Surrogate-model predictions

At the surrogate r2SCAN+rVV10 level, a film of hexagonal Co (10-10) on PtSi (100) shows a W_sep of 3.51 J/m^2.
At the surrogate r2SCAN+rVV10 level, a film of TaB2 (10-11) on GaSb (110) (remark: this method failed a lab check: work of separation) shows a W_sep of 1.22 J/m^2.